Note: every value here is a machine-learned estimate of the named method's result; none was calculated or measured. Some random noise has been added.

For a system consisting of the Ta5Si3 (relaxed from COD 1528331)/SiGe(001) interface with interstitial S (remark: an idealized interface), the ML-r2SCAN interfacial segregation energy is -3.2 eV.
ML-r2SCAN predicts the interface segregation energy (lowest-energy interface site minus semiconductor bulk site) for W at an interstitial site at the boundary between Si(001) and a film of Bi (arsenic type) (remark: an idealized interface) to be -0.96 eV.
Our ML-r2SCAN estimate of the segregation energy (negative when the best interface site is more stable than a site inside the semiconductor) for PtGa2 (fluorite type) on Ge(111) with a single N atom replacing Ge at the interface (remark: an idealized interface) is -0.6 eV.
The ML-r2SCAN functional places the best-site segregation energy (interface minus semiconductor interior) for the S interstitial in the interfacial region of TiN/Ge(001) (remark: an idealized interface) at -4.22 eV.
The ML-r2SCAN data give the interfacial segregation energy (energy at the preferred interface site, taking the semiconductor interior as zero) for the Ni interstitial at the buried interface of amorphous CaO-covered Si(001) (remark: an idealized interface; a learned potential made the glass) as -0.64 eV.
